Estimates from a network trained on simulations for real and hypothetical materials (not calculations).

tetragonal Li4UO5 (I4/m, no. 87), N_O defect, at the defect's most favorable μ limit
functional: ML-r²SCAN with HSE06 band edges
remark: further charges may be stable
defect formation energy E^f for a mid-gap Fermi level: 3.06 eV

monoclinic Co3Rh2Ir4 (C2/m, no. 12)
functional: ML-r2SCAN meta-GGA
plasma frequency: 4.29 eV

PbMg7Sr56O64 (Cm)
functional: ML-r2SCAN meta-GGA
formation enthalpy: -2.89 eV per atom

orthorhombic Ba2InUS6 (Pmn21, no. 31)
functional: ML-r²SCAN+rVV10, quasi-harmonic to first order
r²SCAN orientation-averaged coefficient of linear thermal expansion at 300 K: 12.6 ppm/°C

tetragonal Ba2Pd4In3Sn (P-4m2, no. 115), (001)-oriented surface
functional: ML-r2SCAN meta-GGA
surface energy γ: 0.80 J/m^2

cubic BaGeF6 (barium hexafluorogermanate) (Fm-3m, no. 225)
functional: ML-r2SCAN meta-GGA
elastic shear modulus: 14.7 GPa

ZnGeO3(0001) (R-3)/ZnSe(110) (F-43m)
functional: ML-r²SCAN+rVV10 with HSE06 band edges
valence band lineup (ZnGeO3 measured from ZnSe): -1.81 eV

melt-quenched amorphous Si–Y–O–N (24.3 at.% Si, 14.9 at.% Y, 40.1 at.% O and 20.7 at.% N)
functional: ML-r2SCAN meta-GGA
remark: a learned potential made the glass
static dielectric constant ε0: 11.4